ML-r2SCAN+U predicts that NaCoAsO4 (Pnma) has a rigidity modulus of 42.9 GPa.

ML-r2SCAN meta-GGA predicts that tetragonal B4BeFe10LiTi4 (P4/mmm, No. 123) has a rigidity modulus of 92 GPa.

ML-DFT-LDA predicts that cubic InLa3O (Pm-3m, No. 221) has a rigidity modulus of 43.3 GPa.

ML-GGA-PBEsol predicts that monoclinic CaGe2Sc (C2/m, No. 12) has a rigidity modulus of 43.1 GPa.

ML-r2SCAN meta-GGA predicts that triclinic RhTe6V2 (P-1, No. 2) has a rigidity modulus of 14.4 GPa.

ML-r2SCAN meta-GGA gives triclinic Ag2GeO3 (P-1, No. 2) a rigidity modulus of 17.4 GPa.

ML-r2SCAN meta-GGA predicts that PdCu2Mg5 (P4/mmm) has a rigidity modulus of 34.5 GPa.

ML-r2SCAN+U predicts that Sr13Cr3Fe2F36 (Immm) has a rigidity modulus of 32.2 GPa.

ML-r2SCAN meta-GGA gives Fe2Pd5 (C2/c) a rigidity modulus of 50 GPa.

ML-r2SCAN meta-GGA predicts that tetragonal BeH2 (P4_2/mnm, No. 136) has a rigidity modulus of 58 GPa.

ML-r2SCAN+rVV10 gives cubic Br6CsHfIn (F-43m, No. 216) a rigidity modulus of 5.7 GPa.

ML-r2SCAN meta-GGA predicts that trigonal AgNa6Ni2 (P-31m, No. 162) has a rigidity modulus of 7.1 GPa.

ML-r2SCAN+U+rVV10 gives orthorhombic BBe3N4OP (P2_12_12_1, No. 19) a rigidity modulus of 219 GPa.

ML-r2SCAN meta-GGA predicts that cubic Pd8Rh8Si7Sm6 (Fm-3m, No. 225) has a rigidity modulus of 61 GPa.

ML-r2SCAN+rVV10 gives orthorhombic LiSi2Te3 (Immm, No. 71) a rigidity modulus of 30.2 GPa.

ML-r2SCAN meta-GGA gives cubic O3Sn4Ta (Im-3m, No. 229) a rigidity modulus of 25.7 GPa.